Properties predicted by machine learning for real and hypothetical materials (not first-principles results).

## GaSnIrS₂ [Cm], (201̄) face
ML-r2SCAN+rVV10 results
valence band maximum below the vacuum level: 5.13 eV

## BaCaMn2Bi2H2 [P3m1], (11-20) surface
ML-DFT-r2SCAN results
valence band maximum below the vacuum level: 4.02 eV

## Cu₂CdHfTe₄ [I4̄2m], (211) face
ML-r2SCAN+rVV10 results
valence band maximum below the vacuum level: 5.10 eV

## Na₄Ca₂Si₃O₁₀ [C2/c], (100) face
ML-r2SCAN+U results
valence band maximum below the vacuum level: 5.22 eV

## Be4SiGe3Mo4O24 [Cmc21], (100) surface
ML-r2SCAN+U results
valence band maximum below the vacuum level: 8.05 eV

## Ac₂O₂(O₂) [Pc], (010) face
ML-DFT-r2SCAN results
valence band maximum below the vacuum level: 3.98 eV

## Na2FeF5 [C2/c], (110) surface
ML-r2SCAN+U+rVV10 results
valence band maximum below the vacuum level: 7.21 eV

## Rb₂Se₂O₇ [P1̄], (001) face
ML-DFT-r2SCAN results
valence band maximum below the vacuum level: 7.16 eV

## MgSc3N3Se [P-3], (0001) surface
ML-DFT-r2SCAN results
valence band maximum below the vacuum level: 5.91 eV

## GaSF [Pnma], (100) face
ML-r2SCAN+rVV10 results
valence band maximum below the vacuum level: 7.58 eV

## TbCu₃Te₃ [R3̄], (213̄4) face
ML-DFT-r2SCAN results
remark: 4f levels left out
valence band maximum below the vacuum level: 4.61 eV

## UVO₄ [Cmc2₁], (010) face
ML-DFT-r2SCAN results
valence band maximum below the vacuum level: 4.74 eV

## NaBaCaGeN₃ [C2/m], (111̄) face
ML-DFT-r2SCAN results
valence band maximum below the vacuum level: 2.34 eV

## Hf₅Sn₇O₂₄ [P1], (001) face
ML-r2SCAN+rVV10 results
valence band maximum below the vacuum level: 7.24 eV

## AcAl₂Ga₃O₉ [P6₃cm], (101̄0) face
ML-DFT-r2SCAN results
valence band maximum below the vacuum level: 5.93 eV

## Mg₂Mn(GeO₄)₂ [P2₁/c], (101̄) face
ML-r2SCAN+U results
valence band maximum below the vacuum level: 7.09 eV

## CdPo₃O₈ [C2/c], (101̄) face
ML-DFT-r2SCAN results
valence band maximum below the vacuum level: 6.09 eV

## Sr2TbTm3Pd2O10 [P4/mbm], (101) surface
ML-DFT-r2SCAN results
remark: 4f levels left out
valence band maximum below the vacuum level: 4.34 eV

## AgO(IO₃) [Pca2₁], (010) face
ML-r2SCAN+rVV10 results
valence band maximum below the vacuum level: 6.76 eV

## Rb₂In₄O₇ [C2/m], (100) face
ML-r2SCAN+rVV10 results
valence band maximum below the vacuum level: 4.14 eV

## Cd₃MnS₄ [P4̄3m], (110) face
ML-r2SCAN+rVV10 results
valence band maximum below the vacuum level: 6.05 eV

## NaBiTeS [P4/nmm], (001) face
ML-r2SCAN+rVV10 results
valence band maximum below the vacuum level: 4.81 eV

## ordered Al₀.₂Ga₀.₈Sb [R3m], (011̄8) face
ML-r2SCAN+rVV10 results
valence band maximum below the vacuum level: 4.77 eV

## Ni₂VO₅ [P2₁/c], (011) face
ML-r2SCAN+U+rVV10 results
valence band maximum below the vacuum level: 7.09 eV

## K2AgVO4 [Pmn21], (010) surface
ML-DFT-r2SCAN results
valence band maximum below the vacuum level: 4.05 eV

## BaGeSe₃ [Pnma], (001) face
ML-r2SCAN+rVV10 results
valence band maximum below the vacuum level: 5.31 eV

## Pb4Tm2O7 [P-1], (1-21) surface
ML-r2SCAN+rVV10 results
remark: 4f levels left out
valence band maximum below the vacuum level: 4.92 eV

## CaSr2(PO4)2 [P-3], (10-11) surface
ML-DFT-r2SCAN results
valence band maximum below the vacuum level: 5.33 eV

## Zr₁₂Sn₂TcSiO₃₂ [P1], (110) face
ML-r2SCAN+rVV10 results
valence band maximum below the vacuum level: 5.48 eV

## LiMg₂₆Se₂₆I [F4̄3m], (111) face
ML-DFT-r2SCAN results
valence band maximum below the vacuum level: 5.75 eV

## LaBi7O12 [R32], (10-10) surface
ML-r2SCAN+rVV10 results
valence band maximum below the vacuum level: 4.94 eV

## LiZnP [F-43m], (100) surface
ML-DFT-r2SCAN results
valence band maximum below the vacuum level: 3.88 eV